Crystal & Symmetry & Case & Method & Remark & Result \\
\hline
triclinic BeSi$_2$HgAs$_2$P$_6$ & #1 & - & ML-r2SCAN meta-GGA & - & static dielectric constant ε$_0$ 14 \\
triclinic Hf$_5$O$_9$S & #2 & - & ML-r2SCAN meta-GGA & - & predicted band gap 2.8 eV \\
orthorhombic CaCeHfTaN$_5$(011) slab & #69 & - & ML-r2SCAN meta-GGA & - & ionisation energy 4.4 eV \\
triclinic Y$_7$Hf$_8$NbN$_{16}$ & #2 & - & ML-r2SCAN meta-GGA & - & predicted band gap 0.0 eV \\
Sr(10$\bar{1}$1)/Pd$_3$Te$_2$(010) junction & - & - & ML-r2SCAN+rVV10 & this method failed a lab check & interfacial work of separation 2.4 J m⁻² \\
monoclinic CdV$_4$O$_{11}$ & #12 & T = 300 K & ML-r2SCAN meta-GGA & - & k$_L$ (no isotope scattering) 2.5 W m-1 K-1 \\
hexagonal FrMnNbCrF$_{10}$ & #189 & - & ML-r2SCAN+U & - & hole mass 28 m_e \\
Cu3MgTe4 & I-42m & (110) surface & ML-r2SCAN+rVV10 & - & workfunction 5.4 eV \\
monoclinic Ba$_2$Sn$_3$O$_8$ & #4 & - & ML-r2SCAN meta-GGA & without LO-TO splitting & highest optical phonon frequency at Γ 678 1/cm \\
MoPt2 & Immm & neutral Pt vacancy, Pt-rich & ML-r2SCAN meta-GGA & - & energy of formation 2.2 eV \\
rhombohedral BGaO$_3$(02$\bar{2}$1) slab & #161 & - & ML-r2SCAN meta-GGA & - & surface energy σ 1.2 J m⁻² \\
Y$_2$In deposited on AlGaN$_2$(000$\bar{1}$) & - & - & ML-r2SCAN meta-GGA & - & energy per unit interface area -0.1 J m⁻² \\
tetragonal Pt$_2$ZnSc & #123 & - & ML-r2SCAN meta-GGA & - & bare plasma frequency ω$_{pl}$ 6.2 eV \\
triclinic Lu$_3$ScO$_6$ & #2 & - & ML-r2SCAN meta-GGA & - & static dielectric constant ε$_0$ 14 \\
orthorhombic Cs$_2$GeS$_3$ & #64 & temperature: 300 & ML-r2SCAN meta-GGA & - & κ$_L$ (avg., isotopically pure, 300 K, r2SCAN-BTE) 0.5 W m-1 K-1 \\
Ag(110)–monolayer GaTe interface & - & - & ML-r2SCAN+rVV10 & - & ideal work of separation (unrelaxed) 0.6 J m⁻² \\